Surrogate-model predictions

When Na on Hf's site next to Ta on Zr's site in HfZrO4 (Pc) (an ordered alloy) is calculated with surrogate HSE (remark: shallow levels aren't counted), the transition level ε(0/-2) measured from the VBM is 1.38 eV.
When the complex formed by a tin dopant on a silicon site and a silicon monovacancy in beta-Si₃N₄ is calculated with surrogate HSE (remark: shallow levels aren't counted), the transition level ε(-1/-2) measured from the VBM is 1.76 eV.
We ran surrogate HSE on the complex formed by a phosphorus dopant on a silicon site and a copper interstitial defect in alpha-quartz SiO₂ (P3₂21) (remark: shallow levels aren't counted) and found that its transition level ε(0/-2) measured from the VBM is 7.15 eV.
We ran ML-predicted HSE on the complex formed by an iodine dopant on an oxygen site and a nitrogen interstitial defect in monoclinic HfO₂ (remark: shallow levels aren't counted) and found that its transition level ε(+2/0) measured from the VBM is 2.38 eV.
When the complex formed by a substitutional carbon impurity and a substitutional vanadium impurity in diamond-cubic Ge (Fd3̄m) is calculated with surrogate HSE (remark: shallow levels aren't counted), the transition level ε(+1/-1) measured from the VBM is 0.21 eV.
When the complex formed by a substitutional aluminum impurity and a substitutional gallium impurity in diamond cubic Si is calculated with estimated HSE (remark: shallow levels aren't counted), the transition level ε(-1/-2) measured from the VBM is 0.85 eV.
When the complex formed by a niobium dopant on an aluminum site and a phosphorus dopant on a nitrogen site in wurtzite AlN (P6₃mc) is calculated with ML-HSE (remark: shallow levels aren't counted), the transition level ε(0/-1) measured from the VBM is 5.16 eV.
When Na on B's site next to Y on B's site in h-BN (P63/mmc) is calculated with ML-HSE (remark: shallow levels aren't counted), the transition level ε(+2/+1) measured from the VBM is 0.24 eV.
When Y on Zr's site next to a vacancy of Zr in monoclinic ZrO2 (P21/c) is calculated with ML-HSE (remark: shallow levels aren't counted), the transition level ε(-3/-5) measured from the VBM is 2.29 eV.
When the complex formed by an iodine dopant on an oxygen site and an oxygen monovacancy in rock salt MgO is calculated with ML-HSE (remark: shallow levels aren't counted), the transition level ε(+3/+2) measured from the VBM is 2.47 eV.
We ran ML-HSE on the complex formed by a carbon dopant on an oxygen site and a sodium dopant on a titanium site in anatase TiO₂ (I4₁/amd) (remark: shallow levels aren't counted) and found that its transition level ε(+3/+1) measured from the VBM is 2.92 eV.
When the complex formed by a tungsten dopant on a gallium site and a lithium interstitial defect in beta-Ga₂O₃ is calculated with surrogate HSE (remark: shallow levels aren't counted), the transition level ε(+2/+1) measured from the VBM is 3.12 eV.
When Nb on Ga's site next to Sn on In's site in CuAu-I ordered InGaAs2 (P-4m2) (an ordered alloy) is calculated with estimated HSE (remark: shallow levels aren't counted), the transition level ε(+3/+1) measured from the VBM is 0.06 eV.
We ran ML-predicted HSE on the complex formed by a beryllium dopant on a calcium site and an yttrium dopant on a calcium site in cubic CaF₂ (remark: shallow levels aren't counted) and found that its transition level ε(+2/+1) measured from the VBM is 0.94 eV.
We ran ML-estimated HSE on the complex formed by a niobium dopant on a zinc site and a rhenium dopant on an indium site in InGaZnO₄ (P2/m) (chemically ordered alloy) (remark: shallow levels aren't counted) and found that its transition level ε(+3/+2) measured from the VBM is 2.31 eV.
When the complex formed by a platinum dopant on a carbon site and an antimony dopant on a carbon site in 4H-SiC (P6₃mc) is calculated with surrogate HSE (remark: shallow levels aren't counted), the transition level ε(+1/0) measured from the VBM is 1.97 eV.